monoclinic ZnAs$_{2}$ (100)/tetragonal Ba$_{2}$ZrO$_{4}$ (110) interface; ML-r2SCAN+rVV10 with HSE06 band edges; valence band step from Ba$_{2}$ZrO$_{4}$ to ZnAs$_{2}$ 2.92 eV